Surrogate-model predictions

## CuAu-I ordered InGaAs2 in P-4m2, No. 115, P–Ta complex (P_As–Ta_Ga), atomically ordered alloy
ML-estimated DFT-HSE06 results
Eb ((P_As–Ta_Ga) (q = +2) formed from P_As (q = 0) + Ta_Ga (q = +2), energy released on pairing): -0.03 eV

## InGaZnO4 (IGZO) in P2/m, No. 10, Ta–N complex (Ta_Zn–N_i), atomically ordered alloy
estimated DFT-HSE06 results
Eb ((Ta_Zn–N_i) (q = +4) formed from Ta_Zn (q = +3) + N_i (q = +1), energy released on pairing): -0.82 eV

## 3C-silicon carbide, B–N complex (B_C–N_i)
ML-predicted DFT-HSE06 results
Eb ((B_C–N_i) (q = +1) formed from B_C (q = 0) + N_i (q = +1), energy released on pairing): 2.41 eV

## baddeleyite-type hafnium oxide, La–Mo complex (La_Hf–Mo_Hf)
estimated DFT-HSE06 results
Eb ((La_Hf–Mo_Hf) (q = +1) formed from La_Hf (q = -1) + Mo_Hf (q = +2), energy released on pairing): 0.67 eV

## C in Fd-3m, interstitial F next to interstitial F
estimated DFT-HSE06 results
Eb ((F_i–F_i) (q = -2) formed from F_i (q = -1) + F_i (q = -1), energy released on pairing): -0.9 eV

## rutile GeO2 in P42/mnm, Al on Ge's site next to Mg on Ge's site
ML-estimated DFT-HSE06 results
Eb ((Al_Ge–Mg_Ge) (q = 0) formed from Al_Ge (q = 0) + Mg_Ge (q = 0), energy released on pairing): 0.83 eV

## HfZrO4 (HZO) in Pc, No. 7, Si–Ta complex (Si_Zr–Ta_Hf), atomically ordered alloy
ML-DFT-HSE06 results
Eb (Fermi energy at mid-gap, energy released on pairing): 0.34 eV

## wurtzite zinc oxide, C–Ta complex (C_O–Ta_Zn)
ML-predicted DFT-HSE06 results
Eb (Fermi energy at the conduction band edge, energy released on pairing): 1.77 eV